Surrogate-model predictions

Ag(111) [Fm$\bar{3}$m]/BaAu$_2$O$_4$(110) [I4$_1$/a] interface by ML-estimated r2SCAN+rVV10 (remark: this method failed a lab check: work of separation) → ideal work of separation (W$_{sep}$) 1.47 J/m²